# ML estimates for possibly hypothetical materials (not calculations)

an ML model of the study of a defect (r2SCAN, against HSE06's band edges) run on LuTaO4 [P2/c], interstitial P (remark: further charges may be stable) finished: formation energy of the defect with the Fermi level at mid-gap, under growth conditions that favour it = 3.65 eV
an ML model of the study of a defect (r2SCAN, against HSE06's band edges) run on BaSi4O9 [P321], Al on Si's site (remark: further charges may be stable) finished: formation energy of the defect with the Fermi level at mid-gap, under growth conditions that favour it = -0.28 eV
ML-r2SCAN with HSE06 band edges run on samarium oxide [P6122], substitutional Mg impurity at the Sm site, in the growth that favours it most (remark: further charges may be stable) finished: formation energy with the Fermi level at midgap = 0.94 eV
ML-r2SCAN with HSE06 band edges run on CaBi2HfO6 [R3], Pd on Ca's site, in the growth that favours it most (remark: further charges may be stable) finished: formation energy with the Fermi level at midgap = 0.54 eV
ML-r2SCAN with HSE06 band edges run on CuZnTbSe3 [Cm], Cu vacancy, in the growth that favours it most (remark: further charges may be stable) finished: formation energy with the Fermi level at midgap = -0.19 eV
ML-r2SCAN+rVV10 with HSE06 band edges run on SrLaAgSe2S [Cmcm], substitutional Cl impurity at the Se site, in the growth that favours it most (remark: further charges may be stable) finished: formation energy with the Fermi level at midgap = 0.96 eV
ML-r2SCAN with HSE06 band edges run on scandium vanadate [I41/a], substitutional Fe impurity at the Sc site, in the growth that favours it most (remark: further charges may be stable) finished: formation energy with the Fermi level at midgap = 1.01 eV
ML-r2SCAN with HSE06 band edges run on barium arsenide [P-3m1], As-on-Ba antisite defect, in the growth that favours it most (remark: further charges may be stable) finished: formation energy with the Fermi level at midgap = 1.88 eV
an ML model of the study of a defect (r2SCAN, against HSE06's band edges) run on aluminum tantalate [I4/mmm], substitutional Si impurity at the Al site (remark: further charges may be stable) finished: formation energy of the defect with the Fermi level at mid-gap, under growth conditions that favour it = -0.53 eV
ML-r2SCAN with HSE06 band edges run on MgTiSiC2O9 [C2/c], interstitial H, in the growth that favours it most (remark: further charges may be stable) finished: formation energy with the Fermi level at midgap = 0.02 eV
ML-r2SCAN with HSE06 band edges run on CuCdAlTe3 [C2221], Cu vacancy defect, in the growth that favours it most (remark: further charges may be stable) finished: formation energy with the Fermi level at midgap = -0.31 eV
an ML model of the study of a defect (r2SCAN, against HSE06's band edges) run on BaTe2O6 [Cmcm], substitutional Sb impurity at the Te site (remark: further charges may be stable) finished: formation energy of the defect with the Fermi level at mid-gap, under growth conditions that favour it = 0.70 eV